Estimates, from a fitted model

Nb3 Ni2 sample notes — ML-estimated volume per atom V₀ should be 14.77 Å³.
As2 B1 Li2 Na1 O8 is characterized by a room-temperature ML-estimated volume per atom of 11.43 Å³.
props['K1 O12 P3 Se2']['ML-estimated volume per atom'] = '14.3 Å^3'
OK so Al1 As1 Cl5 O7 Pr1 has an ML-estimated mean atomic volume of 19.39 Å³.
yeah Cl6 Cs5 Fe1 O13 P5 has an ML-estimated volume per atom of 21 Å³ per atom
Lab notebook, p. 12: Al4 B14 O33 Sr6, ML-estimated volume per atom = 12.54 Å³
props['CsMn6CI12']['ML-estimated atomic volume'] = '36 Å³'
The ML-estimated volume per atom of Al1 I2 takes the value 41.2 Å³/atom.
The ML-estimated atomic volume of Ca2Se3I12Cl4 is of order 38.7 Å³.
It is known that Fe1 Mn1 has an ML-estimated average volume per atom of 12.11 Å^3.
H1.98F0.02O2 (Immm, No. 71) datasheet
ML-estimated volume per atom (typ.): 9.49 Å³
As a reference point, SrCuSbSe2S has an ML-estimated volume per atom of 24.6 Å³/atom.